Crystal	Method	Remark	Work of separation with slabs frozen at the interface geometry [J/m2]
amorphous ZrO₂ with a Mo₃Sc overlayer	ML-r²SCAN	a learned potential made the glass	3.87
amorphous SiO₂ with a Pt₃Pb overlayer	ML-r²SCAN	a learned potential made the glass	0.15
amorphous ZrO₂ with a Ti₃Rh overlayer	ML-r²SCAN	a learned potential made the glass	4.18
amorphous HfO₂ with a Cu₃Os overlayer, interfacial oxygen 4.5 nm⁻²	ML-r²SCAN	a learned potential made the glass	2.67
amorphous ZrO₂ with an IrNi overlayer, interfacial oxygen 2 nm⁻²	ML-r²SCAN	a learned potential made the glass	2.30
amorphous HfO₂ with a CdBa overlayer	ML-r²SCAN	a learned potential made the glass	2.05
amorphous Al₂O₃ with a NbTl overlayer	ML-r²SCAN	a learned potential made the glass	0.43
amorphous SiO₂ with a WN overlayer	ML-r²SCAN	a learned potential made the glass	1.02
amorphous Al₂O₃ with a BeSr overlayer, interfacial oxygen 7 nm⁻²	ML-r²SCAN	a learned potential made the glass	2.42
amorphous SiO₂ with a Sb₃In overlayer	ML-r²SCAN	a learned potential made the glass	0.12
amorphous HfO₂ with a crystalline HfReC₂ overlayer, interfacial oxygen 2 nm⁻²	ML-r²SCAN	a learned potential made the glass	3.69
amorphous HfO₂ with an IrTa overlayer, interfacial oxygen 4.5 nm⁻²	ML-r²SCAN	a learned potential made the glass	3.74